La2MnGeS6 in P21/c, Mn and Ge on each other's sites, charge: 0
functional: ML-r2SCAN meta-GGA
antisite pair formation energy (nearby sites): 0.79 eV

MgZr(CO3)2 in R-3, rhombohedral
functional: ML-HSE06 hybrid DFT
predicted bandgap: 5.14 eV

Fm-3m HoN(100) on F-43m ScNiSb(110)
functional: ML-r2SCAN+rVV10 with HSE06 band edges
remark: 4f levels left out
band offset VBM(HoN) − VBM(ScNiSb): -1.00 eV

amorphous Al2O3 with a Zr3Os metal gate
functional: ML-r2SCAN meta-GGA
remark: a learned potential made the glass; this method failed a lab check
effective work function (EWF): 3.63 eV